Machine-learning estimates, not calculations

| formula | theory | remark | W_sep [J/m²] |
|---|---|---|---|
| film of niobium arsenide (103) (I4₁md) on arsenic (0001) (R-3m) | estimated r2SCAN+rVV10 | - | 0.7 |
| film of beryllium selenide (110) (F-43m) on uranium trioxide (110) (Pm-3m) | estimated r2SCAN+rVV10 | - | 0.6 |
| film of tantalum diboride (10-11) (P6/mmm) on aluminum niobate (110) (C2/m) | estimated r2SCAN+rVV10 | this method failed a lab check: work of separation | 1.1 |
| Ce(001) on Zr-ended CaZrO3(010) (orthorhombic perovskite structure) | estimated r2SCAN+rVV10 | this method failed a lab check: a work of adhesion's change between two substrates | 1.7 |
| iridium (001) bonded to lanthanum scandate (100) (orthorhombic perovskite structure) | estimated r2SCAN+rVV10 | this method failed a lab check: a work of adhesion's change between two substrates | 2.1 |
| film of germanium dioxide (101) (P4₂/mnm) on boron nitride (111)B (F-43m) | estimated r2SCAN+rVV10 | - | 2 |
| film of HfSiS (001) (P4/nmm) on magnesium titanate (10-14) (R-3) | estimated r2SCAN+rVV10 | this method failed a lab check: work of separation | 0.4 |
| film of iron (110) (Im-3m) on bismuth oxyselenide (101) (I4/mmm) | estimated r2SCAN+rVV10 | this method failed a lab check: work of separation | 1.6 |
| film of titanium monoboride (101) (Pnma) on YCuS₂ (100) (Pnma) | estimated r2SCAN+rVV10 | this method failed a lab check: work of separation | 1.9 |
| film of magnesium (10-10) (P6₃/mmc) on tungsten (110) (Pm-3n) | estimated r2SCAN+rVV10 | - | 2.9 |
| Pm-3m YPt3(110) on Fm-3m Ir(110) | estimated r2SCAN+rVV10 | - | 4.4 |
| film of titanium monoboride (101) (Pnma) on Cu₂MgSiS₄ (010) (Pmn2₁) | estimated r2SCAN+rVV10 | this method failed a lab check: work of separation | 2.2 |
| film of RbLaS₂ (0001) (R-3m) on lanthanum oxytelluride (102) (I4/mmm) | estimated r2SCAN+rVV10 | - | 0.6 |
| Li(110) on ZrO2(111) (baddeleyite structure) | estimated r2SCAN+rVV10 | this method failed a lab check: a work of adhesion's change between two substrates | 1.2 |
| film of Pd₃Sn (110) (Pm-3m) on SrNb₄O₆ (001) (P4/mmm) | estimated r2SCAN+rVV10 | - | 1.6 |
| film of LaPb₃ (110) (Pm-3m) on Ba₃SnO (110) (Pm-3m) | estimated r2SCAN+rVV10 | - | 1 |
| calcium (111) bonded to barium sulfate (100) (baryte structure) | estimated r2SCAN+rVV10 | this method failed a lab check: a work of adhesion's change between two substrates | 1 |
| film of dicobalt boride (110) (I4/mcm) on dihafnium silicide (211) (I4/mcm) | estimated r2SCAN+rVV10 | - | 4.8 |
| film of ZrRh₃ (110) (Pm-3m) on Ti₂InN (0001) (P6₃/mmc) | estimated r2SCAN+rVV10 | - | 5.5 |
| film of SrHg (100) (Pm-3m) on MgB₉N (0001) (R-3m) | estimated r2SCAN+rVV10 | this method failed a lab check: work of separation | 1.4 |
| tungsten (110) bonded to W-ended ditungsten boride (001) (CuAl2 structure) | estimated r2SCAN+rVV10 | this method has passed no lab check, and failed one on pairs that react | 6.6 |
| film of potassium bromide (110) (Fm-3m) on osmium monosilicide (110) (P2₁3) | estimated r2SCAN+rVV10 | - | 0.7 |
| Fm-3m Fe3Al(100) on Im-3m Cs(100) | estimated r2SCAN+rVV10 | - | 0.6 |
| Fm-3m Co2MnSn(110) on P-4m2 AlGaAs2(112) [zincblende (110)] | estimated r2SCAN+rVV10 | this method failed a lab check: work of separation | 1.9 |
| Pnma SrIn2O4(001) on Fm-3m SrTe(100) | estimated r2SCAN+rVV10 | - | 0.8 |
| I4/mcm Ta5Ge3(101) on P63/mmc Zr3Al3C5(0001) | estimated r2SCAN+rVV10 | - | 2.8 |
| film of Ba₂ZnBi₂ (010) (Ibam) on AgYTe₂ (001) (P-42₁m) | estimated r2SCAN+rVV10 | - | 0.7 |
| film of terbium monotelluride (100) (Fm-3m) on boron arsenide (100) (F-43m) | estimated r2SCAN+rVV10 | this method failed a lab check: work of separation | 1.3 |
| film of antimony trisulfide (100) (Pnma) on rubidium sulfide (110) (Fm-3m) | estimated r2SCAN+rVV10 | - | 0.5 |
| Rh(111) on SnO2-ended BaSnO3(001) (cubic perovskite structure) | estimated r2SCAN+rVV10 | this method failed a lab check: a work of adhesion's change between two substrates | 2 |
| film of AuSn (10-11) (P6₃/mmc) on V₃S (100) (I-42m) | estimated r2SCAN+rVV10 | - | 2.5 |
| silver (001) bonded to silicon carbide (10−10) (4H structure) | estimated r2SCAN+rVV10 | this method failed its lab check | 2.1 |